Q: What does ML-r2SCAN with HSE06 band edges give for VH2 on CdTe (110) (remark: this method failed a lab check)?
A: The electron barrier is 0.06 eV.

Q: What does ML-r²SCAN give for La2PdN (Cmcm, orthorhombic)?
A: The phonon-limited resistivity at 300 K is 56 μΩ cm.

Task: estimate the ML-r²SCAN result for a-In24.2Zn15.3Sn3O57.5 (remark: a learned potential made the glass).
Answer: static dielectric constant 15.2

Q: What does ML-r2SCAN+rVV10 give for KrF2 (112) grown on trigonal GeO2 (10-11) (remark: this method failed a lab check)?
A: The work of separation is 1.25 J/m².